- copper magnesium manganese sulfide CuMg$_2$MnS$_4$ in I$\bar{4}$2m, #121: ML-r²SCANh (remark: without LO-TO splitting) highest phonon wavenumber at q = 0 (without LO–TO splitting) 354 cm⁻¹